Surrogate-model predictions

Within ML-predicted r²SCAN+rVV10, a LaMg(110) [Pm-3m]/NbN(100) [Fm-3m] junction is found to have a work per unit area to separate the interface into two free surfaces of 2.11 J/m^2. Within ML-predicted r²SCAN+rVV10, a TaRu(101) [P4/mmm]/PrHg(110) [Pm-3m] junction is found to have a work per unit area to separate the interface into two free surfaces of 2.82 J/m^2. a Sb2Se3(100) [Pnma]/SrTiO3(100) [Pm-3m] junction was studied in ML-predicted r²SCAN+rVV10, where its work per unit area to separate the interface into two free surfaces equals 0.4 J/m^2. Within ML-predicted r²SCAN+rVV10, a WB(001) [I41/amd]/Ni3Sn4(20-1) [C2/m] junction is found to have a work per unit area to separate the interface into two free surfaces of 2.9 J/m^2. Within ML-predicted r²SCAN+rVV10, a ThSe(100) [Fm-3m]/TbZn(110) [Pm-3m] junction is found to have a work per unit area to separate the interface into two free surfaces of 1.54 J/m^2. a Ba3MgNb2O9(01-11) [P-3m1]/WSe2(0001) [P63/mmc] junction was studied in ML-predicted r²SCAN+rVV10, where its work per unit area to separate the interface into two free surfaces equals 0.53 J/m^2. Within ML-predicted r²SCAN+rVV10, a Zr5Te4(100) [I4/m]/CsPbCl3(110) [Pm-3m] junction (remark: this method failed a lab check: work of separation) is found to have a work per unit area to separate the interface into two free surfaces of 0.49 J/m^2. the K(110)/litharge-structured PbO(001) interface was studied in ML-predicted r²SCAN+rVV10 (remark: this method failed a lab check: a work of adhesion's change between two substrates), where its reversible work per unit area to separate the interface into two free surfaces equals 0.32 J/m^2. a GaF3(0001) [R-3c]/SrCaGe(001) [Pnma] junction was studied in ML-predicted r²SCAN+rVV10, where its work per unit area to separate the interface into two free surfaces equals 2.72 J/m^2. a LaMg3(110) [Fm-3m]/YIr2(110) [Fd-3m] junction was studied in ML-predicted r²SCAN+rVV10, where its work per unit area to separate the interface into two free surfaces equals 3.41 J/m^2. a La(0001) [P63/mmc]/CoSi2(110) [Fm-3m] junction was studied in ML-predicted r²SCAN+rVV10, where its work per unit area to separate the interface into two free surfaces equals 3.34 J/m^2. Within ML-predicted r²SCAN+rVV10, an YPd3(110) [Pm-3m]/ThNi2(10-10) [P6/mmm] junction is found to have a work per unit area to separate the interface into two free surfaces of 4.08 J/m^2. Within ML-predicted r²SCAN+rVV10, a BaGeO3(001) [P212121]/P(010) [Cmce] junction is found to have a work per unit area to separate the interface into two free surfaces of 0.41 J/m^2. Within ML-predicted r²SCAN+rVV10, a Ba2MgWO6(100) [Fm-3m]/Al2O3(0001) [R-3c] junction is found to have a work per unit area to separate the interface into two free surfaces of 2.23 J/m^2. Within ML-predicted r²SCAN+rVV10, Pnma IrGe(011) on Pnnm Pd2B(010) is found to have a work per unit area to separate the interface into two free surfaces of 2.31 J/m^2. Fm-3m Au(111) on Fd-3m La2Zr2O7(110) was studied in ML-predicted r²SCAN+rVV10 (remark: this method failed a lab check: work of separation), where its work per unit area to separate the interface into two free surfaces equals 0.65 J/m^2. Within ML-predicted r²SCAN+rVV10, a TbTe(100) [Fm-3m]/MoTe2(0001) [P63/mmc] junction (remark: this method failed a lab check: work of separation) is found to have a work per unit area to separate the interface into two free surfaces of 0.56 J/m^2. Within ML-predicted r²SCAN+rVV10, a PrCd(100) [Pm-3m]/CuScO2(11-22) [P63/mmc] junction (remark: this method failed a lab check: work of separation) is found to have a work per unit area to separate the interface into two free surfaces of 2.52 J/m^2. Within ML-predicted r²SCAN+rVV10, a Ti9Se2(100) [Pbam]/SrO(100) [Fm-3m] junction (remark: this method failed a lab check: work of separation) is found to have a work per unit area to separate the interface into two free surfaces of 1.31 J/m^2. a HfC(100) [Fm-3m]/ScPtSb(110) [F-43m] junction was studied in ML-predicted r²SCAN+rVV10 (remark: this method failed a lab check: work of separation), where its work per unit area to separate the interface into two free surfaces equals 1.55 J/m^2. a VRh3(100) [Pm-3m]/Hf3Ge(110) [P42/n] junction was studied in ML-predicted r²SCAN+rVV10, where its work per unit area to separate the interface into two free surfaces equals 5.61 J/m^2. Pb(111) on LiF(001) (rock salt structure) was studied in ML-predicted r²SCAN+rVV10 (remark: this method failed a lab check: a work of adhesion's change between two substrates), where its reversible work per unit area to separate the interface into two free surfaces equals 0.25 J/m^2. Within ML-predicted r²SCAN+rVV10, P-3m1 Ba3MgNb2O9(01-11) on Pa-3 PtP2(100) is found to have a work per unit area to separate the interface into two free surfaces of 1.17 J/m^2. Fm-3m Pt(111) on R-3m B6P(0001) was studied in ML-predicted r²SCAN+rVV10 (remark: this method failed a lab check: work of separation), where its work per unit area to separate the interface into two free surfaces equals 4.49 J/m^2.